These calculated values have been blurred a little, so none is exact

| Formula | System | Theory | Binding energy in the neutral charge state [eV] |
|---|---|---|---|
| silicon | arsenic atom occupying a silicon site paired with tellurium in place of one silicon atom | approximate HSE06 | 0.64 |